## Ag2 Cl4 Fe1(010) slab in Cmmm, #65, from the bulk band edges
ML-r2SCAN+U results
ionization potential (IP): 6.19 eV